These calculated values have been blurred a little, so none is exact.

Within approximate HSE06 hybrid DFT, the conduction band offset (Si0.5Ge0.5 less Ge) for the Si0.5Ge0.5/Ge(001) heterointerface (remark: the alloy is an ordered stand-in) comes to about -0.15 eV.
For the interface of Si0.5Ge0.5 on Si(001) (remark: the alloy is an ordered stand-in), we find the approximate HSE06 hybrid DFT conduction band offset (Si0.5Ge0.5 less Si) to be 0.04 eV.
Within approximate HSE06 hybrid DFT, the conduction band offset (Si less Si0.75Ge0.25) for the interface of Si on Si0.75Ge0.25(001) (remark: the alloy is an ordered stand-in) comes to -0.10 eV.
For the interface of In0.5Ga0.5P on GaAs(001), the approximate r2SCAN meta-GGA conduction band offset (In0.5Ga0.5P less GaAs) is about 0.24 eV.
The predicted conduction band offset (Si0.75Ge0.25 less Si) for the interface of Si0.75Ge0.25 on Si(001) (remark: the alloy is an ordered stand-in), using approximate HSE06 hybrid DFT, is about -0.04 eV.
Within approximate r2SCAN meta-GGA, the conduction band offset (GaAs less Ge) for the interface of GaAs on Ge(110) comes to about -0.05 eV.
The approximate HSE06 hybrid DFT prediction for the conduction band offset (Si0.5Ge0.5 less Si) of the Si0.5Ge0.5/Si(111) heterointerface (remark: the alloy is an ordered stand-in) is 0.24 eV.
For the interface of Si0.75Ge0.25 on Si(001) (remark: the alloy is an ordered stand-in), the conduction band offset (Si0.75Ge0.25 less Si) expected from approximate HSE06 hybrid DFT is about -0.1 eV.
The approximate HSE06 hybrid DFT functional places the conduction band offset (Ge less Si) for the Ge-on-Si(001) heterointerface at 0.28 eV.
The conduction band offset (Si0.5Ge0.5 less Si) that approximate r2SCAN meta-GGA assigns to the interface of Si0.5Ge0.5 on Si(111) (remark: the alloy is an ordered stand-in) is about 0.0 eV.
The entry for the interface of In0.5Al0.5As on In0.5Ga0.5As(001) records the approximate r2SCAN meta-GGA conduction band offset (In0.5Al0.5As less In0.5Ga0.5As) as 0.7 eV.
